Learned estimates of DFT results for possibly hypothetical materials (not calculations).

* WMg2 (021) surface (space group No. 63): ML-DFT (r2SCAN) work function 3.49 eV
* BaMg4Bi (space group No. 51): ML-DFT (r2SCAN) ħω_p 3.02 eV
* GePb3O6 (space group No. 10), absolute temperature 300 K: ML-DFT (r2SCAN) κ_lat without phonon-isotope scattering 1.28 W m-1 K-1
* HfTiSiB4Se (space group P4/mmm): ML-DFT (PBEsol) bulk modulus B 107 GPa
* amorphous ScLaO3/Si interface: ML-r2SCAN with hybrid band edges (remark: a learned potential made the glass; this method failed a lab check) conduction band offset (ScLaO3 relative to Si) 1.80 eV
* YBO2S (space group No. 36), antisite sulfur on the oxygen sublattice (SO), Δμ at the growth limit of lowest defect ΔHf: ML-r2SCAN with HSE06 band edges (remark: further charges may be stable) defect formation enthalpy with the Fermi energy at midgap 1.22 eV
* Na2CrO4·4H2O (100) surface (space group No. 14), from the bulk band edges: ML-hybrid DFT (HSE06) ionization energy 7.54 eV
* fcc Au (111) on rhombohedral SnSb2Te4 (0001): ML-r2SCAN+rVV10 with HSE06 band edges (remark: this method failed a lab check) electron injection barrier -0.10 eV
* Hf6Sc9N8 (space group No. 44): ML-DFT (r2SCAN) bulk modulus B 149 GPa
* WNiPt (space group No. 44): ML-DFT (r2SCAN) ħω_p 5.46 eV
* Ba4Al2O7 (space group No. 194): ML-DFT (r2SCAN) estimated Eg 3.37 eV
* ZrRuSi on top of CdZnTe2 (110): ML-DFT (r2SCAN) γ_int 0.93 J/m²
* Ra3ThCo3Ni6Te4 (space group No. 123): ML-DFT (PBEsol) estimated Eg 0.00 eV
* crystalline RuNiN2 on amorphous ZrO2: ML-DFT (r2SCAN) (remark: a learned potential made the glass; this method failed a lab check) EWF 4.33 eV
* cubic HfB12 (110) on monoclinic InNbO4 (010): ML-r2SCAN+rVV10 with HSE06 band edges (remark: this method failed a lab check) electron injection barrier 0.76 eV
* cubic BeSe (110)/tetragonal CuInSe2 (101) heterojunction, fit 2: ML-r2SCAN+rVV10 with HSE06 band edges VBM of BeSe relative to CuInSe2 -0.88 eV